## Ge36S12Se52 glass
ML-r²SCAN+rVV10 results
remark: a learned potential made the glass
ρ: 4.0 g/cm^3

## S18Si45Te37 glass
ML-r²SCAN+rVV10 results
remark: a learned potential made the glass
ρ: 3.5 g/cm^3

## amorphous Si66Bi25Ga9 oxide
ML-r²SCAN+rVV10 results
remark: a learned potential made the glass
ρ: 4.2 g/cm^3

## amorphous Sb28S56Se16
ML-r²SCAN+rVV10 results
remark: a learned potential made the glass
ρ: 3.9 g/cm^3

## amorphous Mo78P22 oxide
ML-r²SCAN+rVV10 results
remark: a learned potential made the glass
ρ: 4.2 g/cm^3

## As13Se61Te26 glass
ML-r²SCAN+rVV10 results
remark: a learned potential made the glass
ρ: 4.8 g/cm^3

## Ti0.75Si0.15Hf0.1O2 glass
ML-r²SCAN+rVV10 results
remark: a learned potential made the glass
ρ: 4.2 g/cm^3

## Si0.71Al0.22Ca0.07O1.82 glass
ML-r²SCAN+rVV10 results
remark: a learned potential made the glass
ρ: 2.4 g/cm^3